Machine-learning estimates, not calculations

Formula	Method	Remark	Work of separation [J/m^2]
HfB₂(0001) on top of MoGe₂(100)	surrogate r2SCAN+rVV10	-	4.17
Ir₂Si(001) on top of Ag₂ZnSnS₄(103)	surrogate r2SCAN+rVV10	this method failed a lab check: work of separation	2.12
Pd₄S(001) on top of Rb₂Te(111)	surrogate r2SCAN+rVV10	this method failed a lab check: work of separation	1.04
Cu₃Sn(001) on top of Cr(111)	surrogate r2SCAN+rVV10	-	3.02
Ta₅N₆(0001) on top of La₂Si₂O₇(001)	surrogate r2SCAN+rVV10	this method failed a lab check: work of separation	2.2
Na₂HgO₂(001) on top of trigonal GeO₂(101̄1)	surrogate r2SCAN+rVV10	-	1.05
LaRh(010) on top of TiSb₂(101)	surrogate r2SCAN+rVV10	-	1.64
Pbam Ti9Se2(010) on P21/c LaVO4(001)	surrogate r2SCAN+rVV10	this method failed a lab check: work of separation	2.05
FePt(001) on top of ZrGe(110)	surrogate r2SCAN+rVV10	-	3.88
Na(110) in contact with Y₂Si₂O₇(110) (thortveitite structure)	surrogate r2SCAN+rVV10	this method failed a lab check: a work of adhesion's change between two substrates	0.65
Ta₂Se(001) on top of Ba₂ZnAs₂(010)	surrogate r2SCAN+rVV10	this method failed a lab check: work of separation	0.58
Sn(100) on MgB2(10−11) (aluminium diboride structure)	surrogate r2SCAN+rVV10	this method has passed no lab check, and failed one on pairs that react	1.59
Zn(0001) in contact with CeO₂(111) (fluorite structure)	surrogate r2SCAN+rVV10	this method failed a lab check: a work of adhesion's change between two substrates	1.07
Co₃O₄(110) on top of YPtSb(110)	surrogate r2SCAN+rVV10	-	2.56
Au(100) on top of La₄Ti₃O₁₂(0001)	surrogate r2SCAN+rVV10	this method failed a lab check: work of separation	0.74
Ti₂AlC(0001) on top of tetragonal ZrO₂(101)	surrogate r2SCAN+rVV10	this method failed a lab check: work of separation	2.52